Estimated by a model fitted to DFT

At the estimated r2SCAN+rVV10 level, hexagonal LaGa₂ (0001) on cubic PdCu₃ (100) shows a W_sep of 3.09 J/m².
At the estimated r2SCAN+rVV10 level, hexagonal NbB₂ (11-20) on cubic Laves phase MgCu₂ (100) shows a W_sep of 2.99 J/m².